A fitted model's guesses for known or invented materials (not first-principles results)

With ML-r²SCAN, we obtain for Ca5Y3Cu8O16 [P4/mmm] a Young's modulus of 140 GPa. With ML-r2SCAN+U, we obtain for CoNbO4 [#13] a Young's modulus of 247 GPa. Calculations on Ta3Nb4Rh [#123] with ML-r²SCAN yield a Young's modulus of 151 GPa. Calculations on Ca2ZnGa3Al4 [#115] with ML-r²SCAN yield a Young's modulus of 90 GPa. With ML-r²SCAN, we obtain for NaRbO2 [#166] a Young's modulus of 52 GPa. With ML-r²SCAN, we obtain for Sr4Ti3TeO12 [#229] a Young's modulus of 237 GPa. Calculations on Zn2AlAsSe2 [#36] with ML-r2SCAN+rVV10 yield a Young's modulus of 86 GPa. With ML-r2SCAN+rVV10, we obtain for Ba3Se2Cl [#139] a Young's modulus of 53 GPa.